Rough figures, taken from calculations and perturbed at random.

Q: What is the approximate HSE06 with spin–orbit coupling valence band offset ΔE_v (positive if lower in the second layer) for the Al₀.₅Ga₀.₅As₀.₈₇₅Sb₀.₁₂₅/GeSn (6.25% Sn) heterojunction, pseudomorphic on Ge(110)? A: about -0.72 eV.
For the niobium–vacancy pair moving on the hafnium sublattice in HfO₂ (Pca2₁, polar orthorhombic, triply negative) (remark: The r2SCAN search in the smaller supercell gave a path whose top lies 0.3 eV above this path's highest saddle in that same cell), the max. E_TS over solute jumps expected from approximate HSE06 is about 2.58 eV.
We report the approximate r2SCAN+rVV10 with HSE06 band edges conduction band offset ΔE_c (positive if lower in the substrate) for a monoclinic Sr₂B₂O₅(001)/cubic AlP(110) junction as 0.33 eV.
The predicted metastable (+/2+) CTL above the VBM for a pair made of an oxygen dopant on a phosphorus site and a sulfur dopant on a phosphorus site (O_P–S_P) in InP, using approximate r2SCAN, is 0.87 eV.
